Within ML-r2SCAN+rVV10, orthorhombic MgCaZnAsP [Cmc21, No. 36] (remark: without LO-TO splitting) is found to have a highest Γ-point phonon frequency of 344 cm-1.

Within ML-r²SCAN, tetragonal PdPr2BaO5 [P4/mbm, No. 127] (remark: without LO-TO splitting) is found to have a highest Γ-point phonon frequency of 689 cm-1.

Within ML-r²SCAN, cubic ThMg16Si7O32 [P-43m, No. 215] (remark: without LO-TO splitting) is found to have a highest Γ-point phonon frequency of 974 cm-1.

monoclinic BiRb2Cs4As [P21, No. 4] was studied in ML-r2SCAN+rVV10 (remark: without LO-TO splitting), where its highest Γ-point phonon frequency equals 133 cm-1.

MgRhI6 [R-3] was studied in ML-PBEsol+U (remark: without LO-TO splitting), where its highest Γ-point phonon frequency equals 222 cm-1.

Within ML-r²SCAN, hexagonal Cd3Mo8C7 [P-6m2, No. 187] (remark: without LO-TO splitting) is found to have a highest Γ-point phonon frequency of 752 cm-1.

Within ML-r2SCAN+rVV10, triclinic C16H26B2N2O8 [P1, No. 1] (remark: without LO-TO splitting) is found to have a highest Γ-point phonon frequency of 3408 cm-1.

Within ML-r2SCAN+rVV10, monoclinic Sc2CeCs2S6 [C2/m, No. 12] (remark: without LO-TO splitting) is found to have a highest Γ-point phonon frequency of 332 cm-1.

ZrSn3O8 [P2] was studied in ML-HSE06 (remark: without LO-TO splitting), where its highest Γ-point phonon frequency equals 767 cm-1.

TlCr3Se5 [C2/m] was studied in ML-r2SCAN+rVV10 (remark: without LO-TO splitting), where its highest Γ-point phonon frequency equals 299 cm-1.

Li4TiAl2Se9 [I-42m] was studied in ML-r2SCAN+rVV10 (remark: without LO-TO splitting), where its highest Γ-point phonon frequency equals 426 cm-1.

Within ML-r2SCAN+rVV10, rhombohedral Sr2Cs6Sb2TeSe13 [R3c, No. 161] (remark: without LO-TO splitting) is found to have a highest Γ-point phonon frequency of 252 cm-1.

tetragonal rubidium azide (RbN3) [P4/mmm, No. 123] was studied in ML-r²SCAN (remark: without LO-TO splitting), where its highest Γ-point phonon frequency equals 2180 cm-1.

rhombohedral Hf2ScLiO6 [R-3, No. 148] was studied in ML-PBE0 (remark: without LO-TO splitting), where its highest Γ-point phonon frequency equals 704 cm-1.

monoclinic MoErCa2O6 [P21/c, No. 14] was studied in ML-r2SCAN+U (remark: without LO-TO splitting), where its highest Γ-point phonon frequency equals 774 cm-1.

Within ML-r²SCAN, Ba5Ga2Sb29Mo35 [Cmme] (remark: without LO-TO splitting) is found to have a highest Γ-point phonon frequency of 319 cm-1.